Q: What does ML-r2SCAN meta-GGA give for Ba2Cr2Ge4Ir8Rh5 [P42/mnm]?
A: The optical absorption per unit volume of a small spherical particle in water between 400 and 700 nm is 12.7 μm²/μm³.

Task: estimate the ML-r2SCAN meta-GGA result for Hf2VSi2 [P4/mbm].
Answer: optical absorption per unit volume of a small spherical particle in water between 400 and 700 nm 13.1 μm²/μm³

Task: estimate the ML-r2SCAN meta-GGA result for Ca2Rh3Bi [R-3m].
Answer: optical absorption per unit volume of a small spherical particle in water between 400 and 700 nm 22.8 μm²/μm³

Task: estimate the ML-r2SCAN meta-GGA result for MgZrRhCu [F-43m].
Answer: optical absorption per unit volume of a small spherical particle in water between 400 and 700 nm 15.8 μm²/μm³

Task: estimate the ML-r2SCAN meta-GGA result for Ta2AuPd [P4/mmm].
Answer: optical absorption per unit volume of a small spherical particle in water between 400 and 700 nm 18.7 μm²/μm³

Task: estimate the ML-r2SCAN meta-GGA result for Sr2PdRhN2 [Pmmm].
Answer: optical absorption per unit volume of a small spherical particle in water between 400 and 700 nm 27.3 μm²/μm³

Task: estimate the ML-r2SCAN meta-GGA result for Zr2TaCo3 [P4/mmm].
Answer: optical absorption per unit volume of a small spherical particle in water between 400 and 700 nm 10.1 μm²/μm³

Task: estimate the ML-r2SCAN meta-GGA result for BaPt2Al5 [Immm].
Answer: optical absorption per unit volume of a small spherical particle in water between 400 and 700 nm 18.6 μm²/μm³